compound & symmetry & functional & Drude plasma frequency [eV] \\
\hline
Tb2Li2F & P4/mbm & ML-r2SCAN & 2.85 \\
monoclinic La₄PSi₃ & #8 & ML-r2SCAN & 2.31 \\